Output of a DFT surrogate for real and hypothetical materials (not simulated directly)

When a-Zn0.9Ti0.1O0.67N0.29 in contact with GaN is calculated with ML-r2SCAN with hybrid band edges (remark: a learned potential made the glass; this method failed a lab check), the electron barrier from GaN into Zn0.9Ti0.1O0.67N0.29 is -0.5 eV.
We ran an ML model of a dielectric-dependent hybrid with spin–orbit coupling on β-Al0.75Ga1.25O3/β-Al0.25In0.5Ga1.25O3 on β-Ga2O3(001) (remark: this method failed a lab check) and found that its hole barrier from β-Al0.75Ga1.25O3 into β-Al0.25In0.5Ga1.25O3 is -0.2 eV.